Surrogate-model predictions

* Cu(111) (Fm-3m)/Li2S(111) (Fm-3m): ML-estimated r2SCAN+rVV10 (remark: this method failed a lab check: work of separation) work of separation (WoS) 0.75 J m-2